Estimated by a model fitted to DFT

ML-HSE06 run on 4H-SiC, O interstitial beside In substituting for C finished: charge-neutral pair binding energy = 0.89 eV
estimated HSE06 run on crystalline InGaZnO4, with Ga and Zn ordered in rows, single Te atom replacing O in the first coordination shell of a single H interstitial (remark: shallow levels aren't counted) finished: position of the +3/+1 level above the VBM = 0.81 eV
ML-HSE06 run on α-quartz SiO2, Ga on O's site next to Hf on Si's site (remark: shallow levels aren't counted) finished: ε(+1/0) above the valence band maximum = 3.89 eV
ML-estimated HSE06 run on β-Si3N4, substitutional Li on the Si site and C at a site normally held by N on neighbouring sites finished: binding energy at E_F = mid-gap = 0.15 eV